{"formula": "Mg₂TiO₄", "sg": "No. 12", "case": "interstitial titanium", "xc": "ML-HSE06", "remark": "further charges may be stable", "(+/0) thermodynamic transition level above the valence band edge [eV]": 4.35}
{"formula": "Mg₃Cu₅Sn₂Se₁₀", "sg": "No. 1", "case": "copper vacancy (V_Cu) diffusion, ion charge: 1, path: the easiest", "xc": "ML-r2SCAN+rVV10 on a learned potential's paths", "migration energy [eV]": 0.83}
{"formula": "HfPd₃(111) surface", "sg": "No. 221", "xc": "ML-r2SCAN", "r²SCAN adsorption energy of H₂O [eV]": -0.97}
{"formula": "Ba3SeO6", "sg": "C2/m", "xc": "ML-r2SCAN", "average electron effective mass [mₑ]": 0.67}
{"formula": "C₈H₁₂SnN₆O₆", "sg": "No. 2", "xc": "ML-r2SCAN+rVV10", "average electron effective mass [mₑ]": 7.8}
{"formula": "RbKSiTeS₂", "sg": "No. 12", "xc": "ML-HSE06", "predicted Eg [eV]": 2.89}
{"formula": "In6WRh", "sg": "Pm-3", "xc": "ML-r2SCAN", "formation energy from the elements [eV atom⁻¹]": 0.00}
{"formula": "double-layer TaF₄", "xc": "ML-r2SCAN+rVV10", "remark": "this method failed a lab check", "reversible work of separation per unit interface area [J m⁻²]": 0.444}
{"formula": "SbAsO5", "sg": "C2", "case": "(021) surface, from the bulk band edges", "xc": "ML-r2SCAN", "ionization potential (IP) [eV]": 9.12}
{"formula": "monolayer BiOCl on Pt(110)", "xc": "ML-r2SCAN+rVV10 with HSE06 band edges", "remark": "this method failed a lab check", "ΦBn [eV]": 0.00}
{"formula": "Rb₃Ru₂Cl₉", "sg": "No. 166", "xc": "ML-r2SCAN, averaged at 300 K, over all directions", "avg. mh* [mₑ]": 7.0}
{"formula": "Sr₃O₂", "sg": "No. 70", "case": "neutral strontium vacancy, Sr-rich", "xc": "ML-r2SCAN+U", "formation energy E_f [eV]": 1.30}
{"formula": "C₁₈H₂₈NaF₂P₄O₆", "sg": "No. 2", "xc": "ML-r2SCAN+rVV10", "predicted Eg [eV]": 4.02}
{"formula": "amorphous Al54Si26Ta12Ti8 oxide", "xc": "an ML model of a learned potential", "mass density [g cm⁻³]": 3.39}
{"formula": "amorphous Mo₁₅Se₈₅", "xc": "ML-r2SCAN+rVV10", "remark": "a learned potential made the glass", "ΔEf [eV atom⁻¹]": -0.19}
{"formula": "Pd2VTe6", "sg": "C2/m", "case": "(001) surface", "xc": "ML-RPBE", "OH adsorption energy (RPBE) [eV]": 0.90}